# Properties predicted by machine learning for possibly hypothetical materials

Q: What does ML-r2SCAN+rVV10 give for La3Sn2S in #71?
A: The bare plasma frequency ωpl is 2.65 eV.

Task: estimate the ML-r2SCAN meta-GGA result for La2Hf2AlAu in #1.
Answer: bare plasma frequency ωpl 2.16 eV